A fitted model's guesses for real and hypothetical materials

| Compound | Symmetry | Case | Functional | Remark | Result |
|---|---|---|---|---|---|
| trigonal ThZr<sub>6</sub>Mn<sub>12</sub>Te<sub>2</sub>Ir | P-3m1 | interchange of one Te atom and one Zr atom, charge: 0 | ML-r²SCAN | - | energy required to interchange two atoms on nearby lattice sites 1.62 eV |
| β-Al0.25In0.25Ga1.5O3/β-AlIn0.25Ga0.75O3 on β-AlIn0.25Ga0.75O3(−201) | - | - | an ML model of a dielectric-dependent hybrid + SOC | this method failed a lab check | VBO (β-Al<sub>0.25</sub>In<sub>0.25</sub>Ga<sub>1.5</sub>O<sub>3</sub> relative to β-AlIn<sub>0.25</sub>Ga<sub>0.75</sub>O<sub>3</sub>) 0.18 eV |
| orthorhombic AsNi<sub>3</sub>O<sub>4</sub>(021) | Cmmm | - | ML-r²SCAN | - | vacuum work function 4.43 eV |
| orthorhombic Ge<sub>2</sub>PdMnGa<sub>4</sub> | Amm2 | - | ML-r²SCAN | - | ω<sub>p</sub> 3.84 eV |
| non-crystalline Se<sub>82</sub>As<sub>12</sub>Ge<sub>6</sub> | - | - | ML-HSE06 | a learned potential made the glass | estimated gap without tail states 2.23 eV |
| tetragonal LiHg<sub>2</sub>GaS<sub>4</sub> | I-42m | lithium vacancy | ML-HSE06 | further charges may be stable | (0/-) CTL above the VBM 0.29 eV |
| P63/mmc GaS(0001) on I4/mmm OsAl2(101) | - | - | ML-r²SCAN+rVV10 with HSE06 band edges | - | VBO (GaS relative to OsAl<sub>2</sub>) -1.72 eV |
| bcc elemental chromium | - | dilute limit of Ga doping | ML-r²SCAN | - | enthalpy of dissolution of the solute from its elemental form -0.15 eV |